Estimated by a model fitted to DFT

[estimated r²SCAN+rVV10] Pm-3m NdZn(100) on P6/mmm YB2(10-11): work of separation = 2.4 J/m²
[estimated r²SCAN+rVV10] I41/amd TaBO4(110) on I-4 InPS4(100): work of separation = 0.8 J/m²
[estimated r²SCAN+rVV10] film of hexagonal Mg(10-10) on rhombohedral CsICl2(11-20) (remark: this method failed a lab check: work of separation): work of separation = 1.3 J/m²
[estimated r²SCAN+rVV10] film of orthorhombic Ni3B(010) on orthorhombic NbB(001): work of separation = 5.6 J/m²